These calculated values have been blurred a little, so none is exact.

For Ca(i) diffusion in ordered Hf0.5Zr0.5O2 (#7, ordered ferroelectric, doubly positive) (remark: r2SCAN's barrier changed by +0.34 eV from the smaller supercell to the larger, so it may not be converged in the cell's size), approximate r²SCAN gives the migration barrier (along [1 0 0]) as about 2.16 eV.
For vacancy-assisted diffusion of substitutional Mg on Au sites in Au (#225, fcc), the migration barrier (in all three dimensions) at the approximate r²SCAN level of theory is 0.2 eV.
The short answer is that the approximate HSE migration barrier (in all three dimensions) for C(i) diffusion in LiTaO3 (#161, rhombohedral, net charge +4) (remark: In r2SCAN a form with the displaced host atom further from the guest, or the host further rearranged, lies up to 0.2 eV below the lowest compact form) is 1.67 eV.
As for Ga(i) diffusion in ordered Hf0.5Zr0.5O2 (#7, ordered ferroelectric, singly positive), the migration barrier (along [1 0 0]) with approximate HSE comes out at 1.7 eV.
For Br(i) diffusion in Al2O3 (#12, θ-phase, singly positive), approximate HSE gives the migration barrier (along [0 1 0]) as 0.13 eV.
The approximate r²SCAN migration barrier (in all three dimensions) for Cl(i) diffusion in Y2O3 (#206, bixbyite, singly positive) is about 1.44 eV.
Here the migration barrier (in all three dimensions) for vacancy-assisted diffusion of substitutional Sc on B sites in BAs (#216, zinc-blende, triply negative) is given by approximate r²SCAN as 3.7 eV.
Q: What is the approximate r²SCAN migration barrier (along [0 0 1]) for Mo migration by the interstitial mechanism in Si2N2O (Cmc21, orthorhombic, charge +2, unpaired electrons: 4)? A: 0.66 eV.
The predicted migration barrier (in all three dimensions) for Bi migration by the vacancy mechanism in Si (Fd-3m, diamond-cubic, on Si's site, paired with a vacancy of Si, charge -1, unpaired electrons: 2) (remark: If the spin changes on the way, to 0 unpaired electrons, the barrier in r2SCAN could be as low as 1.65 eV; If the spin changes on the way, to 0 unpaired electrons, the barrier in HSE06 could be as low as 1.52 eV), using approximate HSE, is 1.76 eV.
The entry for Cl(i) diffusion in LaAlO3 (#167, rhombohedral, singly positive) records the approximate r²SCAN migration barrier (in all three dimensions) as 1.4 eV.
The migration barrier (along [0 0 1]) for As(i) diffusion in TiO2 (#136, rutile, net charge +5) (remark: The test that the top is a first-order saddle didn't settle), according to approximate r²SCAN, is 0.6 eV.
The migration barrier (within the (0 0 1) plane) that approximate HSE assigns to Sn(i) diffusion in GaN (#186, wurtzite, net charge +4) (remark: In r2SCAN a form with the displaced host atom further from the guest, or the host further rearranged, lies up to 0.5 eV below the lowest compact form) is 2.06 eV.
For reference, the approximate HSE migration barrier (within the (0 0 1) plane) for Au(i) diffusion in WSe2 (#194, bulk 2H, singly positive) (remark: r2SCAN's barrier changed by -0.12 eV from the smaller supercell to the larger, so it may not be converged in the cell's size) is 0.04 eV.
The value we adopt for the approximate HSE migration barrier (within the (0 0 1) plane) of Ta migration by the interstitial mechanism in ZnO (P63mc, wurtzite, charge +3) (remark: In r2SCAN a form with the displaced host atom further from the guest, or the host further rearranged, lies up to 0.6 eV below the lowest compact form; In r2SCAN, at the highest saddle, a mostly filled level lies 0.18 eV above the host's conduction edge, so with that method's gap the defect may not hold this charge there) is 2.08 eV.
Using approximate HSE, we find that the migration barrier (within the (0 0 1) plane) for Sn(i) diffusion in YOF (#166, rhombohedral, net charge +4) (remark: The r2SCAN search in the smaller supercell gave a path whose top lies 0.7 eV above this path's highest saddle in that same cell; In r2SCAN a form with the displaced host atom further from the guest, or the host further rearranged, lies up to 0.1 eV below the lowest compact form; In r2SCAN the search met a form with two or more host atoms on other elements' sites, 3.7 eV under the path's top; The r2SCAN search in 96 sites also met a path whose top is at only about 2.3 eV; The lowest form's or the saddle's largest moves, in the smaller cell and then in HSE06, add up to over 0.8 Å, so HSE06's value is less sure) is 2.91 eV.
At the approximate r²SCAN level, the migration barrier (along [0 0 1]) for Na migration by the interstitial mechanism in GaN (P63mc, wurtzite, charge +1) is 2.93 eV.
When vacancy-assisted diffusion of substitutional Ti on Ni sites in NiSi (#62, orthorhombic) (remark: The lowest form has the vacancy as far from the guest as the definition allows, so they may repel, and be kept together only by the definition) is treated with approximate r²SCAN, the migration barrier (along [0 1 0]) is 2.1 eV.
